A fitted model's guesses for materials that may not exist.

ML-r2SCAN+rVV10 with HSE06 band edges gives InSe monolayer on a Ni(100) electrode (remark: this method failed a lab check) an electron barrier of 0.58 eV. ML-r2SCAN+rVV10 with HSE06 band edges gives GaS monolayer on a HfN(100) electrode (remark: this method failed a lab check) an electron barrier of 0.57 eV. ML-r2SCAN+rVV10 with HSE06 band edges predicts that BiOBr monolayer on a CoSi$_2$(110) electrode (remark: this method failed a lab check) has an electron barrier of -0.16 eV. ML-r2SCAN+rVV10 with HSE06 band edges predicts that α-In$_2$Se$_3$ monolayer (octahedral In down) on a Pd(110) electrode (remark: this method failed a lab check) has an electron barrier of -0.22 eV. ML-r2SCAN+rVV10 with HSE06 band edges predicts that monolayer MoS2 on Td-WTe2 (remark: this method failed a lab check) has an electron barrier of 0.52 eV. ML-r2SCAN+rVV10 with HSE06 band edges predicts that HfS$_2$ monolayer on a Ru(11$\bar{2}$0) electrode (remark: this method failed a lab check) has an electron barrier of 0.63 eV. ML-r2SCAN+rVV10 with HSE06 band edges predicts that MoSi$_2$N$_4$ monolayer on a Cd(0001) electrode (remark: this method failed a lab check) has an electron barrier of 0.08 eV. ML-r2SCAN+rVV10 with HSE06 band edges predicts that MoTe$_2$ monolayer on a ZrSiTe electrode (remark: this method failed a lab check) has an electron barrier of 1.17 eV. ML-r2SCAN+rVV10 with HSE06 band edges gives BiOI monolayer on an Au(110) electrode (remark: this method failed a lab check) an electron barrier of -0.40 eV. ML-r2SCAN+rVV10 with HSE06 band edges predicts that h-BN monolayer on a Pd(100) electrode (remark: this method failed a lab check) has an electron barrier of 2.88 eV. ML-r2SCAN+rVV10 with HSE06 band edges gives monolayer GeS on Ca2N (remark: this method failed a lab check) an electron barrier of 0.94 eV. ML-r2SCAN+rVV10 with HSE06 band edges gives SnS monolayer on a TaN(100) electrode (remark: this method failed a lab check) an electron barrier of 0.72 eV. ML-r2SCAN+rVV10 with HSE06 band edges gives MoSe$_2$ monolayer on a VN(100) electrode (remark: this method failed a lab check) an electron barrier of 0.34 eV. ML-r2SCAN+rVV10 with HSE06 band edges gives PdS$_2$ monolayer on a Pt$_3$Sn(111) electrode (remark: this method failed a lab check) an electron barrier of 0.66 eV. ML-r2SCAN+rVV10 with HSE06 band edges gives monolayer ZrS2 on RuO2(110) (remark: this method failed a lab check) an electron barrier of 0.60 eV. ML-r2SCAN+rVV10 with HSE06 band edges predicts that monolayer α-In2Se3 (octahedral In down) on Fe(110) (remark: this method failed a lab check) has an electron barrier of 0.01 eV.